Predictions of a model fitted to DFT for real and hypothetical materials (not first-principles results)

Calculations on the (100) surface of Al2O3 [C2/m] with ML-DFT (r2SCAN) yield an E$_{ad}$ of N using r²SCAN of 3.09 eV.

With ML-r2SCAN+rVV10, we obtain for amorphous Hf80Nb13N7 oxide (remark: a learned potential made the glass) a density of 8.48 g/cm^3.

Calculations on the a-Tm$_{0.7}$Zr$_{0.3}$O$_{1.65}$/GaAs heterojunction with ML-r2SCAN with hybrid band edges (remark: a learned potential made the glass; this method failed a lab check; 4f levels left out) yield a CBO (Tm$_{0.7}$Zr$_{0.3}$O$_{1.65}$ relative to GaAs) of 1.95 eV.

Calculations on a KGaW$_{2}$O$_{8}$(10$\bar{1}$) slab [C2/m, no. 12] (from the bulk band edges) with ML-DFT (r2SCAN) yield an E$_{vac}$ − E$_{VBM}$ of 8.25 eV.

Calculations on Ba3ZnIrO6 [C2/c] with ML-DFT (r2SCAN) yield an optical dielectric constant of 5.42.

Calculations on MgNb2O6 [Pbcn] with ML-hybrid DFT (HSE06) yield an optical dielectric constant of 4.28.

With ML-r2SCAN on a learned potential's paths, we obtain for C migration by the vacancy mechanism in W5MnC6 [P-62m] (path: the easiest) an activation barrier for hopping of 3.58 eV.

With ML-DFT (r2SCAN), we obtain for Y2Pt3Ga5 [Cmc21] a formation energy per atom of -0.96 eV per atom.